Ni3Zr2Si (0001) (space group P6_3/mmc) by ML-r2SCAN meta-GGA → energy of adsorption of H2O (r²SCAN meta-GGA) -0.99 eV
Al2B (10-1) (space group C2/m) by ML-r2SCAN meta-GGA → adsorption energy E_ads of C at the r2SCAN level 2.40 eV
CeNaSiS4 (101) (space group P2_1/m) by ML-RPBE → RPBE adsorption energy of C 4.52 eV
NiPb2Ge (space group Cmcm), (010) surface by an ML model of the study of adsorption in HSE06+D4 (starting from r2SCAN's structures) → ΔE_ads of O (HSE06-D4) 1.37 eV